- Cd3SnO (cadmium tin oxide) (Pm-3m), diffusion of interstitial oxygen, path: the easiest: ML-r2SCAN+rVV10 on a learned potential's paths migration barrier 0.65 eV
- GaAl3As4 (P-43m), Al migration by the interstitial mechanism, charge: 3, path: the easiest: ML-r2SCAN on a learned potential's paths migration barrier 1.17 eV
- Ta14NbRu intermetallic (Cmmm), diffusion of interstitial tantalum, path: the easiest: ML-r2SCAN on a learned potential's paths migration barrier 0.32 eV
- Mg(HF2)2 (Fddd), fluorine vacancy (V_F) diffusion, ion charge: 1, path: the easiest: ML-r2SCAN on a learned potential's paths migration barrier 0.25 eV
- Li2CdGeO4 (I-42m), oxygen vacancy (V_O) diffusion, ion charge: -2, path: the easiest: ML-r2SCAN on a learned potential's paths migration barrier 1.03 eV
- Li3CuO2 (lithium copper oxide) (Ibam), lithium vacancy (V_Li) diffusion, ion charge: 2, path: the easiest: ML-HSE06 on a learned potential's paths migration barrier 0.47 eV
- Nb3Cu intermetallic (Fm-3m), diffusion of interstitial niobium, path: the easiest: ML-r2SCAN on a learned potential's paths migration barrier 0.12 eV
- Mg4InGaO7 (P63/mmc), Mg migration by the vacancy mechanism, charge: 2, path: the easiest: ML-HSE06 on a learned potential's paths migration barrier 1.35 eV
- SrB2O3F2 (Cc), boron vacancy (V_B) diffusion, ion charge: 1, path: the easiest: ML-HSE06 on a learned potential's paths migration barrier 1.54 eV
- Ti8TcIr3O24 (P-6), Tc migration by the vacancy mechanism, charge: 3, path: the easiest: ML-r2SCAN+U on a learned potential's paths migration barrier 3.45 eV
- magnesium molybdate (P2/c), oxygen vacancy (V_O) diffusion, ion charge: -2, path: the easiest: ML-HSE06 on a learned potential's paths migration barrier 1.01 eV
- tin(IV) selenide (P-3m1), selenium vacancy (V_Se) diffusion, ion charge: -2, path: the easiest: ML-HSE06 on a learned potential's paths migration barrier 1.23 eV
- tungsten semicarbide (P-31m), diffusion of interstitial tungsten, path: the easiest: ML-r2SCAN on a learned potential's paths migration barrier 0.97 eV
- magnesium metagermanate (P2_1/m), germanium vacancy (V_Ge) diffusion, ion charge: 2, path: the easiest: ML-r2SCAN on a learned potential's paths migration barrier 1.33 eV
- KTiCd5 intermetallic (P-1), diffusion of interstitial cadmium, path: the easiest: ML-r2SCAN on a learned potential's paths migration barrier 0.14 eV
- magnesium hafnate (R3c), oxygen vacancy (V_O) diffusion, ion charge: -2, path: the easiest: ML-HSE06 on a learned potential's paths migration barrier 0.96 eV